# ML estimates

cubic NiGaZn8Mg10 (P213) by ML-r2SCAN → universal anisotropy index 0.132
rhombohedral Ge2MnC (R-3m) by ML-r2SCAN → universal anisotropy index 0.88
monoclinic Ru2SSe3 (Pm) by ML-r2SCAN+rVV10 → universal anisotropy index 0.89
monoclinic barium dimolybdate (Cc) by ML-r2SCAN → universal anisotropy index 2.05
orthorhombic Cu3Pd4La2 (Cmce) by ML-r2SCAN → universal anisotropy index 0.42
CoPdCu2 (P-6m2) by ML-r2SCAN → universal anisotropy index 0.91
C5H4CuO4 (P41212) by ML-r2SCAN+rVV10 → universal anisotropy index 2.37
tetragonal YO2S (P-421m) by ML-r2SCAN+rVV10 → universal anisotropy index 1.16
tetragonal Ca5Cu2Ru (I4/mmm) by ML-r2SCAN → universal anisotropy index 0.48
Y2Mo3Ge4 (Pnma) by ML-r2SCAN → universal anisotropy index 0.073
rhombohedral RhCo3Ca2 (R-3m) by ML-r2SCAN → universal anisotropy index 0.38
orthorhombic NiPtRhY (Pmmm) by ML-r2SCAN → universal anisotropy index 0.36